Provenance: each value below was estimated by a machine-learned model emulating the named method, and none was calculated or measured. Some random noise has been added.

When a single W interstitial in the interfacial region of Pt2Ge/Si(001) (remark: an idealized interface) is treated with ML-estimated r2SCAN, the solute segregation energy (energy with the dopant at its preferred interface site less that with it in the semiconductor) is -1.7 eV.
The ML-estimated r2SCAN data give the bulk-to-interface transfer energy (dopant energy at the best interface site minus that in the semiconductor) for a single Mo interstitial where TiCr2 meets Si(111) (remark: an idealized interface) as -2.2 eV.
System: the C-on-Si substitution at the plane of contact between Sn (white tin) and Si(001) (remark: an idealized interface); functional: ML-estimated r2SCAN; segregation energy (best interface site versus semiconductor bulk, negative values favour pile-up): -0.2 eV.
Going by ML-estimated r2SCAN, the segregation energy (negative when the best interface site is more stable than a site inside the semiconductor) for the SrSi/Si(110) interface with Al at a site normally held by Si (remark: an idealized interface) should be -1.3 eV.
In ML-estimated r2SCAN, the interfacial segregation energy (energy at the preferred interface site, taking the semiconductor interior as zero) associated with Ru at an interstitial site at the Si(111) face beneath a layer of Zr5Ge3 (remark: an idealized interface) is -2.5 eV.
Density functional theory with ML-estimated r2SCAN puts the bulk-to-interface transfer energy (dopant energy at the best interface site minus that in the semiconductor) for a single Na interstitial at the junction of Gd and Si(001) (remark: an idealized interface) at -2.6 eV.
For reference, the ML-estimated r2SCAN segregation energy for one P atom in place of a host Si atom at the plane of contact between LaPd3 and Si(001) (remark: an idealized interface) is -0.59 eV.
For reference, the ML-estimated r2SCAN interface segregation energy (lowest-energy interface site minus semiconductor bulk site) for Ga at a site normally held by Si at the interface that Si(001) forms with Hf2Cu (remark: an idealized interface) is about -1.40 eV.
Checked the ML-estimated r2SCAN best-site segregation energy for Sn substituting for Si at the interface between amorphous Ca0.8Ge0.2O1.2 and SiGe(001) (remark: an idealized interface; a learned potential made the glass) and got 0.0 eV.
ML-estimated r2SCAN predicts the interface segregation energy (referenced to the dopant inside the semiconductor, negative if the best interface site attracts it) for S on a host lattice site in the interfacial region of Ti2In5/SiGe(001) (remark: an idealized interface) to be about -2.8 eV.
Method: ML-estimated r2SCAN; property: interface segregation energy (lowest-energy interface site minus semiconductor bulk site); structure: Be at a site normally held by Si at the plane of contact between Rh2Ge and Si(001) (remark: an idealized interface); value: -2.1 eV.
Result for Al occupying one Si site at the interface of SiGe(001) with an overlayer of amorphous Y2O3 (remark: an idealized interface; a learned potential made the glass), ML-estimated r2SCAN level, bulk-to-interface segregation energy: -1.0 eV.
ML-estimated r2SCAN | an interface between Na (bcc) and Si(001) containing an extra Ta atom between lattice sites (remark: an idealized interface) | dopant segregation energy (positive if the dopant prefers the semiconductor interior to every interface site) | -1.66 eV
